Surrogate-model predictions

Formula, Functional, Remark, Ideal work of separation [J/m²]
Cmcm ZrSi (001)/I4/m CsAgO (101) interface, ML-r2SCAN+rVV10, this method failed a lab check: work of separation, 1.52
Fd3̄m LuRh₂ (100)/P6̄m2 TaN (101̄0) interface, ML-r2SCAN+rVV10, -, 2.64
Im-3m Li(100) on P-3m1 CaMg2N2(10-11), ML-r2SCAN+rVV10, this method failed a lab check: work of separation, 1.06
Cmcm ZrSi₂ (021)/P6̄m2 LiPd (101̄1) interface, ML-r2SCAN+rVV10, -, 2.66
P43212 SiO2(100) on R-3m RbLaS2(0001), ML-r2SCAN+rVV10, -, 0.51
Fd-3m YPt2(111) on Fm-3m Au(111), ML-r2SCAN+rVV10, -, 3.08
Pm3̄m Sr₃BiN (110)/Fm3̄m K₂Pt (110) interface, ML-r2SCAN+rVV10, -, 0.66
Cmcm NiB (010)/I4̄ Ni₃P (110) interface, ML-r2SCAN+rVV10, -, 3.79
Pm-3m AuZn(111) on Im-3m Nb(100), ML-r2SCAN+rVV10, -, 3.61
P2₁/m TiS₃ (001)/I4/mmm Ca₄As₂O (001) interface, ML-r2SCAN+rVV10, -, 0.51
Fd3̄m Fe₃O₄ (100)/Fm3̄m Na₂Se (111) interface, ML-r2SCAN+rVV10, this method failed a lab check: work of separation, 0.84
Pm3̄m ZrIr₃ (111)/P6̄m2 TaN (101̄0) interface, ML-r2SCAN+rVV10, -, 2.93
P3̄m1 Nd₂O₃ (0001)/Fd3̄m Si (111) interface, ML-r2SCAN+rVV10, -, 1.45
P-3m1 PdTe2(0001) on Pnma MoGe2(001), ML-r2SCAN+rVV10, -, 1.82
I4/mmm ZrH₂ (112)/P6₃/mmc Sr (101̄1) interface, ML-r2SCAN+rVV10, -, 1.32
R3̄m PtCoO₂ (0001)/Pmmn Cu₃Al (100) interface, ML-r2SCAN+rVV10, -, 5.35
Fm3̄m CdF₂ (110)/Immm Na₂PtO₂ (011) interface, ML-r2SCAN+rVV10, -, 1.08
Im-3m W(110) on P4/nmm LaCuOSe(102), ML-r2SCAN+rVV10, this method failed a lab check: work of separation, 1.67
Pnma CoB (001)/Im3̄m Li (110) interface, ML-r2SCAN+rVV10, -, 2.62
F4̄3m AgI (110)/P1̄ Te₃SeO₈ (001) interface, ML-r2SCAN+rVV10, -, 0.25
Pna2₁ MgSiN₂ (010)/Pnma SrCO₃ (101) interface, ML-r2SCAN+rVV10, -, 1.15
Fm3̄m Ir (110)/Im3̄m W (111) interface, ML-r2SCAN+rVV10, -, 6.93
Fm3̄m Co (100)/P6₃/mmc K₃Sb (0001) interface, ML-r2SCAN+rVV10, this method failed a lab check: work of separation, 0.53
Pm-3m ScPt3(111) on Fm-3m Ir(111), ML-r2SCAN+rVV10, -, 4.27
Pm3̄m Cu₃Au (110)/P4₂/mnm IrO₂ (100) interface, ML-r2SCAN+rVV10, -, 2.35
Im3̄m Fe (100)/Fdd2 Y₃Ge₅ (011) interface, ML-r2SCAN+rVV10, -, 3.4
Pnma Ir₂Si (001)/Cmm2 V₂MoO₈ (010) interface, ML-r2SCAN+rVV10, this method failed a lab check: work of separation, 1.95
Cmcm BaPd (010)/I4₁/a SrWO₄ (112) interface, ML-r2SCAN+rVV10, this method failed a lab check: work of separation, 0.59
Pm3̄m PrB₆ (111)/P6₃/mmc Zr (0001) interface, ML-r2SCAN+rVV10, -, 3.44
I4/mmm Ba₄As₂O (001)/Fm3̄m KBr (100) interface, ML-r2SCAN+rVV10, -, 0.31
Im3̄m Mo (110)/C2/c LaNbO₄ (221̄) interface, ML-r2SCAN+rVV10, this method failed a lab check: work of separation, 1.61
C2/m Nb2Se(001) on Pm-3m SmRh(110), ML-r2SCAN+rVV10, -, 1.89